These calculated values have been blurred a little, so none is exact.

Question: For the Si<sub>0.25</sub>Ge<sub>0.75</sub>/Si<sub>0.53125</sub>Ge<sub>0.46875</sub> interface, (001) orientation, at the in-plane lattice constant of Si<sub>0.25</sub>Ge<sub>0.75</sub>, what is the valence band discontinuity ΔE<sub>v</sub> (positive if higher in the first layer) in approximate HSE06 with spin–orbit coupling? Answer: 0.27 eV.
Within the approximate HSE06 with spin–orbit coupling approximation, the valence band discontinuity ΔE<sub>v</sub> (positive if higher in the first layer) for the Zn<sub>0.6875</sub>Cd<sub>0.3125</sub>S<sub>0.8125</sub>Te<sub>0.1875</sub>/Hg<sub>0.4375</sub>Zn<sub>0.5625</sub>S interface, (001) orientation, at the in-plane lattice constant of ZnSe takes the value about 0.45 eV.
Question: For the In<sub>0.0625</sub>Al<sub>0.9375</sub>P/In<sub>0.125</sub>Al<sub>0.875</sub>As<sub>0.25</sub>P<sub>0.75</sub> interface, (001) orientation, at the in-plane lattice constant of In<sub>0.0625</sub>Al<sub>0.9375</sub>P, what is the valence band discontinuity ΔE<sub>v</sub> (positive if higher in the first layer) in approximate HSE06 with spin–orbit coupling? Answer: -0.20 eV.
Here the valence band discontinuity ΔE<sub>v</sub> (positive if higher in the first layer) for the Al<sub>0.125</sub>Ga<sub>0.875</sub>As<sub>0.75</sub>Sb<sub>0.25</sub>/germanium interface, (110) orientation, at the in-plane lattice constant of Ge is given by approximate HSE06 with spin–orbit coupling as about -0.4 eV.
For the In<sub>0.3125</sub>Al<sub>0.6875</sub>As<sub>0.375</sub>P<sub>0.625</sub>/GaAs<sub>0.4375</sub>P<sub>0.5625</sub> interface, (001) orientation, at the in-plane lattice constant of GaAs, the approximate HSE06 with spin–orbit coupling valence band discontinuity ΔE<sub>v</sub> (positive if higher in the first layer) is -0.6 eV.
According to approximate HSE06 with spin–orbit coupling, the valence band discontinuity ΔE<sub>v</sub> (positive if higher in the first layer) for GaAs0.8125P0.1875/In0.3125Al0.5625Ga0.125P on GaAs0.8125P0.1875(001) equals 0.6 eV.
Density functional theory with approximate dielectric-dependent hybrid with spin–orbit coupling puts the valence band discontinuity ΔE<sub>v</sub> (positive if higher in the first layer) for the LaAl<sub>0.5</sub>In<sub>0.5</sub>O<sub>3</sub>/Ba<sub>0.5</sub>Pb<sub>0.5</sub>Sn<sub>0.25</sub>Ti<sub>0.75</sub>O<sub>3</sub> interface, (001) orientation, at the in-plane lattice constant of SrTiO<sub>3</sub> at about -0.86 eV.
In the case of the In<sub>0.1875</sub>Ga<sub>0.8125</sub>P/In<sub>0.375</sub>Ga<sub>0.625</sub>P interface, (110) orientation, at the in-plane lattice constant of GaAs, the valence band discontinuity ΔE<sub>v</sub> (positive if higher in the first layer) from approximate HSE06 with spin–orbit coupling is 0.04 eV.
Q: What is the approximate HSE06 with spin–orbit coupling valence band discontinuity ΔE<sub>v</sub> (positive if higher in the first layer) for GaAs0.875P0.125/In0.25Ga0.75P on GaAs(001)? A: 0.37 eV.
As for the Al<sub>0.375</sub>Ga<sub>0.625</sub>As<sub>0.5625</sub>Sb<sub>0.4375</sub>/Al<sub>0.0625</sub>Ga<sub>0.9375</sub>As<sub>0.4375</sub>Sb<sub>0.5625</sub> interface, (001) orientation, at the in-plane lattice constant of InP, the valence band discontinuity ΔE<sub>v</sub> (positive if higher in the first layer) with approximate HSE06 with spin–orbit coupling comes out at about -0.52 eV.
Estimated valence band discontinuity ΔE<sub>v</sub> (positive if higher in the first layer) for the gallium phosphide/GaAs<sub>0.625</sub>P<sub>0.375</sub> interface, (110) orientation, at the in-plane lattice constant of GaP (approximate HSE06 with spin–orbit coupling): -0.38 eV.
The valence band discontinuity ΔE<sub>v</sub> (positive if higher in the first layer) obtained with approximate HSE06 with spin–orbit coupling for Si0.4375Ge0.5625/Si0.25Ge0.75 on Si0.25Ge0.75(001) is -0.2 eV.
